These calculated values have been blurred a little, so none is exact

crystal	symmetry	case	theory	remark	result
alpha-Al<sub>2</sub>O<sub>3</sub>	-	Zn<sub>Al</sub>-Cu<sub>i</sub>	approximate HSE06	Zn_Al–Cu_i(+2) can rearrange into a lower defect; Zn_Al–Cu_i can rearrange into a lower defect	charge-state transition level (2+/+) referenced to the VBM 0.52 eV
w-AlN	-	Mg<sub>Al</sub>-Vac<sub>N</sub>	approximate HSE06	-	charge-state transition level (-/2-) referenced to the VBM 5.51 eV
B3 AlAs	-	C<sub>As</sub>-H<sub>i</sub>	approximate HSE06	-	charge-state transition level (0/2-) referenced to the VBM 1.99 eV
wurtzite GaN	P6<sub>3</sub>mc, No. 186	C<sub>Ga</sub>-In<sub>Ga</sub>	approximate HSE06	-	charge-state transition level (2+/+) referenced to the VBM 0.22 eV
bixbyite In2O3	Ia-3	Mo on In's site next to Zn on In's site	approximate HSE06	-	charge-state transition level (2+/+) referenced to the VBM 2.32 eV
cubic Y<sub>2</sub>O<sub>3</sub>	-	F<sub>O</sub>-Zr<sub>Y</sub>	approximate HSE06	-	charge-state transition level (+/0) referenced to the VBM 4.49 eV
bixbyite Sc<sub>2</sub>O<sub>3</sub>	-	F<sub>O</sub>-Vac<sub>O</sub>	approximate HSE06	-	charge-state transition level (-/3-) referenced to the VBM 5.32 eV
2H-MoS<sub>2</sub>	P6<sub>3</sub>/mmc, No. 194	N<sub>S</sub>-Nb<sub>Mo</sub>	approximate HSE06	-	charge-state transition level (-/2-) referenced to the VBM 1.5 eV
baddeleyite-type HfO<sub>2</sub>	-	Zr<sub>Hf</sub>-Vac<sub>Hf</sub>	approximate HSE06	the host may rearrange around Zr_Hf–v_Hf(+1); a lower state of Zr_Hf–v_Hf(+1) may be missing; the host may rearrange around Zr_Hf–v_Hf(0)	charge-state transition level (+/0) referenced to the VBM 1.25 eV
zinc-blende GaAs	-	B<sub>Ga</sub>-Se<sub>As</sub>	approximate HSE06	at or just beyond a band edge in HSE06	charge-state transition level (+/0) referenced to the VBM 1.8 eV
HfZrO4	Pc	Al on Zr's site next to Sr on Hf's site, an ordered alloy	approximate HSE06	the host may rearrange around Al_Zr–Sr_Hf(0); the host may rearrange around Al_Zr–Sr_Hf(-1)	charge-state transition level (0/-) referenced to the VBM 1.2 eV
diamond cubic Si	Fd-3m, No. 227	Ga<sub>Si</sub>-Se<sub>Si</sub>	approximate HSE06	at or just beyond a band edge in HSE06	charge-state transition level (0/-) referenced to the VBM 1.23 eV
zircon-type HfSiO<sub>4</sub>	-	P<sub>Si</sub>-P<sub>Si</sub>	approximate HSE06	some electrons of P_Si–P_Si(-4) may be the host's own; P_Si–P_Si(-4) may not be converged; some electrons of P_Si–P_Si(-6) may be the host's own; P_Si–P_Si(-6) may not be converged; the host may rearrange around P_Si–P_Si(-6)	charge-state transition level (4-/6-) referenced to the VBM 6.71 eV
4H-SiC	P63mc	Be on Si's site next to Ga on Si's site	approximate HSE06	-	charge-state transition level (0/-) referenced to the VBM -0.19 eV
beta-Ga2O3	C2/m	Be on Ga's site next to Li on Ga's site	approximate HSE06	the host may rearrange around Be_Ga–Li_Ga(+1)	charge-state transition level (+/0) referenced to the VBM 0.68 eV
hexagonal BN	-	C<sub>B</sub> center	approximate HSE06	-	charge-state transition level (+/0) referenced to the VBM 3.46 eV